According to ML-r²SCAN+rVV10 with HSE06 band edges, N at the Te position in monoclinic Ag2ZnSiTeSe3 (#8) (remark: further charges may be stable) has a (0/−1) thermodynamic transition level above the valence band edge of 0.03 eV.
At the ML-r²SCAN with HSE06's shift level, amorphous phosphorus titanium oxide (Ti/(P+Ti) = 0.46) (remark: a learned potential made the glass; this method failed a lab check) shows a predicted optical band gap E_g from the Tauc plot of 4.21 eV.
At the ML-DFT-r2SCAN level, the neutral Cu vacancy in monoclinic TiCuAgHg2TeS4 (#8) (at the Cu-rich extreme) shows a formation enthalpy of 0.74 eV.
At the ML-DFT-r2SCAN level, the (010) surface of GaNbO3 (Pca21) (from the bulk band edges) shows an ionization potential (IP) of 5.28 eV.
At the ML-r²SCAN+D4 level, the (001) surface of TiBi (P4/nmm) shows a workfunction of 4.46 eV.
At the ML-r²SCAN+rVV10 level, amorphous In62Ge19Sn12Si7 oxide (remark: a learned potential made the glass) shows a mass per unit volume of 6.10 g/cm3.
At the ML-DFT-r2SCAN level, orthorhombic LuGe2O5F (#62) shows a valence-band hole effective mass of 4.8 m_e.
At the ML-DFT-r2SCAN level, trigonal Na4P3N (#152) (remark: without LO-TO splitting) shows a highest optical phonon frequency at Γ of 1114 cm-1.
At the ML-DFT-r2SCAN level, amorphous germanium zirconium boron oxide (Zr/(Ge+Zr+B) = 0.31, B/(Ge+Zr+B) = 0.22) (remark: a learned potential made the glass) shows a zero-frequency dielectric constant of 9.7.
At the ML-DFT-r2SCAN level, the neutral O vacancy in triclinic C6H6CoNO3P (#2) (at the O-rich extreme) shows a formation enthalpy of 4.01 eV.
At the ML-DFT-r2SCAN level, P solute in Cu at 550 K shows a ΔG_seg at grain boundaries of -0.87 eV.
According to ML-DFT-r2SCAN, orthorhombic Sr3PbSe4 (#47) has a r2SCAN electronic dielectric constant of 6.39.